| Formula | Space group | Case | Functional | Surface energy σ [J/m^2] |
|---|---|---|---|---|
| LaNi2 | No. 191 | (0001) slab | ML-r²SCAN | 1.51 |
| PoSe3 | Cmcm | (130) surface | ML-r2SCAN+rVV10 | 0.24 |
| Ni4Pd | No. 160 | (0001) slab | ML-r2SCAN+rVV10 | 1.98 |
| NaLuLa8Si6O26 | P3 | (0001) surface | ML-r²SCAN | 1.02 |
| BaPtBi2 | No. 65 | (221) slab | ML-r2SCAN+rVV10 | 0.59 |
| Ir2GaSi | No. 225 | (110) slab | ML-r²SCAN | 0.67 |
| Cs2K6SrCa3S8 | No. 8 | (20-1) slab | ML-r²SCAN | 0.26 |
| BaB4O6F2 | No. 9 | (11-2) slab | ML-r²SCAN | 0.57 |